Rough figures, taken from calculations and perturbed at random

SiO2 (P3221), diffusing Pt interstitials in charge state +2, α-quartz / approximate r2SCAN / rate-limiting migration barrier (along [0 0 1]) 0.77 eV
monoclinic HfO2 (P21/c), S on the O site next to a Sn_Hf substitution / approximate HSE06 (remark: the host may rearrange around S_O–Sn_Hf(+6); S_O–Sn_Hf(+6) may not be converged; a level of S_O–Sn_Hf may be missing) / +6/+4 level relative to the VBM 1.03 eV
α-Al2O3, nearest-neighbour pair of Ti substituting for Al and substitutional C on the O site / approximate HSE06 / binding energy (positive if they attract) (C_O(-1) + Ti_Al(0) → C_O–Ti_Al(-1)) 2.11 eV
monoclinic ZrO2, Ge on the Zr sublattice as a nearest neighbour of a single N atom replacing O / approximate HSE06 (remark: the host may rearrange around Ge_Zr–N_O(+7); Ge_Zr–N_O(+7) may not be converged) / binding energy (positive if they attract) (Fermi level at the host's own trapped hole's level) 1.75 eV
zinc-blende GaAs, complex of substitutional Ga on the As sublattice and In in place of one Ga atom / approximate HSE06 / fixed-charge binding energy for Ga_As(-1) + In_Ga(0) → Ga_As–In_Ga(-1) 0.23 eV
SnO2 (P42/mnm), Sr_Sn–V_Sn pair in the -6 charge state, rutile / approximate HSE06 (remark: The guest and the vacancy have formal charges of one sign, so they may repel, and be kept together only by the definition) / migration barrier (in all three dimensions) 2.62 eV
bcc Nb, Nb-site Ta with an adjacent Nb vacancy / approximate r2SCAN / migration energy (in all three dimensions) 0.55 eV
diamond cubic Si, Fe atom at an interstitial site beside a Zn atom occupying a Si site / approximate HSE06 / Fermi-level-dependent binding energy at the conduction band's bottom 1.31 eV